Sc3TaO7(103) [Amm2]
functional: ML-DFT (r2SCAN)
surface energy σ: 1.05 J m⁻²

Zn8Ga4Cu3Ir3(011) [Cmcm]
functional: ML-DFT (r2SCAN)
surface energy σ: 1.26 J m⁻²

Fr2S2O5 [P21/m], (100) surface
functional: ML-r2SCAN+rVV10
surface energy σ: 0.24 J m⁻²

RbScTe(012) [P2_1/m]
functional: ML-r2SCAN+rVV10
surface energy σ: 0.30 J m⁻²